Machine-learning estimates for known or invented materials (not calculations):

ML-r²SCAN+U run on ZnMgCdF6 (100) [C2, No. 5], from the bulk band edges finished: ionization energy = 9.21 eV
ML-r²SCAN with HSE06 band edges run on Nb3Ga on Ga2AsP(110) (remark: this method failed a lab check) finished: electron barrier = 0.94 eV
ML-r²SCAN+rVV10 run on RuAl(110) on YF3(111) (β-YF3 structure) (remark: this method failed a lab check) finished: work of separation = 0.67 J/m²
ML-r2SCAN run on Ta56Zr44 glass (remark: a learned potential made the glass; the modulus is about 15% above a fully relaxed glass's) finished: Young's modulus = 90 GPa